# Surrogate-model predictions (not simulated directly)

ML-r²SCAN predicts that Sm₄Ge₅Si₂ in P2/m has a formation energy of -0.74 eV/atom.
ML-r²SCAN gives amorphous tungsten-calcium-nickel-hafnium (45 at.% W, 41 at.% Ca, 8 at.% Ni and 6 at.% Hf) (remark: a learned potential made the glass) a formation energy of 0.38 eV/atom.
ML-HSE predicts that ScAl₃Ni₃O₉ in Iba2 has a predicted band gap of 4.27 eV.
ML-r²SCAN gives non-crystalline Si₁₉.₉Y₁₀.₅Ta₄.₅O₆₁.₉N₃.₃ (remark: a learned potential made the glass) a predicted gap with tail states of 3.79 eV.
ML-r²SCAN+rVV10 gives the (21-30) face of NaTl₂ in P6/mmm a surface energy of 0.46 J/m2.
ML-HSE predicts that Th₂PaLiGe₂ in P1 has a predicted band gap of 0.00 eV.
ML-r²SCAN+rVV10 with HSE06 band edges gives the In_As defect in CsAsS₂ in Pbca (remark: further charges may be stable) a transition level above valence band (0/-1) of 1.69 eV.
ML-HSE06+SOC predicts that Cu₂SiTeSe₂ in Imm2 has an electron effective mass of 0.29 m_e.
ML-GGA-PBEsol predicts that Ta₄N₅ in I4/m has a resistivity at 300 K of 43.3 μΩ cm.
ML-r²SCAN gives the neutral V_Nb defect in Cu₂Nb₃O₁₀ in P2₁/c (Nb-rich limit) a formation energy of 12.56 eV.
ML-r²SCAN+rVV10 gives Re(0001) on Sn-ended CaSnO3(010) (orthorhombic perovskite structure) (remark: this method failed a lab check) a work of separation of 2.51 J/m².
ML-r²SCAN gives Hf₂Pd₄Al₃ in P-3m1 a predicted band gap of 0.00 eV.